* zirconium silicon selenide (space group Pnma): ML-r2SCAN+rVV10 plasma frequency ω$_{p}$ 1.72 eV